Machine-learned estimates follow: all values approximate what the named method would give, and none is a calculation or measurement. Some random noise has been added.

For the La_Ge–P_Si pair in zinc blende Si0.5Ge0.5 (long-range-ordered alloy), the binding energy E_b for neutral pair from neutral constituents (positive if bound) expected from surrogate HSE is 2.3 eV.
For the sequential binding energy (energy with which the preformed neutral cluster holds one further neutral interstitial) of the Zn interstitial bound to the vacancy-centred Bi4V cluster in diamond-cubic Ge (Fd-3m), surrogate HSE yields 1.3 eV.
As for TiAl(101)/fluorite-structured CaF2(111) with 5.9 O atoms per square nanometre between film and substrate (remark: not checked against measurements), the relaxed separation work with surrogate r²SCAN comes out at 0.6 J/m2.
Next is the vacancy-dopant cluster SV in diamond-cubic germanium (Fd-3m) after capturing the Pd interstitial, where surrogate HSE puts the interstitial detachment energy (cost of moving the added interstitial far from the cluster, all species neutral) at 3.1 eV.
According to surrogate HSE, the association energy for neutral pair from neutral constituents (energy cost of separating the pair) for the (Zr_{In}–H_{i}) defect complex in InP equals 0.70 eV.
What does surrogate r²SCAN give for the energy of segregation (dopant at the optimal interface site minus dopant in the semiconductor) of a single Mo interstitial at the SiGe(001) face beneath a layer of Hf2Ga (remark: an idealized interface)? -2.6 eV.
